Ce4P2O9 in P1 | ML-r2SCANh | high-frequency dielectric constant ε_∞: 3.88
La2CoScO6 in Fm-3m | ML-HSE06, on the structure from r2SCAN+U | high-frequency dielectric constant ε_∞: 4.98
SrTiO3 in I-4m2 | ML-PBE0 | high-frequency dielectric constant ε_∞: 4.89
PbICl in Pnma | ML-r2SCAN and r2SCAN+rVV10 | high-frequency dielectric constant ε_∞: 6.17
Rb3KCdCl6 in R-3c | ML-r2SCAN and r2SCAN+rVV10 | high-frequency dielectric constant ε_∞: 2.55
La2AgAsO2 in C2/m | ML-DFT-r2SCAN | r2SCAN electronic dielectric constant: 8.9
HfMo2O8 in R3m | ML-DFT-r2SCAN | high-frequency dielectric constant ε_∞: 3.68
ScAsO3 in P21/m | ML-DFT-r2SCAN | r2SCAN electronic dielectric constant: 4.33
ZnScInTe3 in P21/m | ML-DFT-HSE06 | high-frequency dielectric constant ε_∞: 10.5
ZnAl2O4 in Pnn2 | ML-DFT-r2SCAN | r2SCAN electronic dielectric constant: 3.29
beta-ScO(OH) | ML-DFT-r2SCAN | high-frequency dielectric constant ε_∞: 3.80
CuAlZrS4 in Imma | ML-r2SCAN and HSE06 | high-frequency dielectric constant ε_∞: 8.3